A fitted model's guesses for real and hypothetical materials:

We ran ML-hybrid DFT (HSE06) on Ga5Ge44Te30Se21 glass (remark: a learned potential made the glass) and found that its estimated bandgap energy with band tails omitted is 1.46 eV.
When Al0.63Si0.33Ta0.04O1.219N0.324 glass is calculated with ML-hybrid DFT (HSE06) (remark: a learned potential made the glass), the estimated Eg including tail states is 4.38 eV.
We ran ML-DFT (r2SCAN) on Si0.61Sc0.2Sr0.19O1.513N0.132 glass (remark: a learned potential made the glass) and found that its estimated Eg including tail states is 3.83 eV.
We ran ML-hybrid DFT (HSE06) on Ge30As33Se14S23 glass (remark: a learned potential made the glass) and found that its estimated bandgap energy with band tails omitted is 1.89 eV.
When amorphous Si64Al27Ta9 oxide is calculated with ML-hybrid DFT (HSE06) (remark: a learned potential made the glass), the estimated Eg including tail states is 5.30 eV.
When a-SiTiScAlO<sub>x</sub>N<sub>y</sub> (Si:Ti:Sc:Al = 44:23:22:11, O:N = 60:40) is calculated with ML-hybrid DFT (HSE06) (remark: a learned potential made the glass), the estimated Eg including tail states is 3.21 eV.
When Sb20Te23S57 glass is calculated with ML-r2SCAN+D3 (remark: a learned potential made the glass), the estimated bandgap energy with band tails omitted is 1.11 eV.
We ran ML-DFT (r2SCAN) on Ge0.46Al0.38La0.16O1.258N0.315 glass (remark: a learned potential made the glass) and found that its estimated Eg including tail states is 3.08 eV.